Machine-learning estimates, not calculations

Ta2N(11-2-1) [P-31m]/GeTe(110) [Fm-3m]
functional: ML-estimated r2SCAN+rVV10
remark: this method failed a lab check: work of separation
work of separation per unit area: 1.94 J/m^2

CdSe(10-10) [P63mc]/SrMg2N2(0001) [P-3m1]
functional: ML-estimated r2SCAN+rVV10
work of separation per unit area: 0.69 J/m^2

P4/nmm ZrS(001) on Pm-3m MgAg(110)
functional: ML-estimated r2SCAN+rVV10
work of separation per unit area: 0.83 J/m^2

MgAu(100) [Pm-3m]/WO3(001) [P4/nmm]
functional: ML-estimated r2SCAN+rVV10
remark: this method failed a lab check: work of separation
work of separation per unit area: 1.63 J/m^2

Na(110) [Im-3m]/YB6(110) [Pm-3m]
functional: ML-estimated r2SCAN+rVV10
work of separation per unit area: 1.64 J/m^2

Immm Ti3B4(001) on Fd-3m Si(111)
functional: ML-estimated r2SCAN+rVV10
remark: this method failed a lab check: work of separation
work of separation per unit area: 3.3 J/m^2

Au(111) [Fm-3m]/Ti2O(0001) [P-3m1]
functional: ML-estimated r2SCAN+rVV10
work of separation per unit area: 4.65 J/m^2

Os(10-11) [P63/mmc]/CuAl2(110) [I4/mcm]
functional: ML-estimated r2SCAN+rVV10
work of separation per unit area: 4.82 J/m^2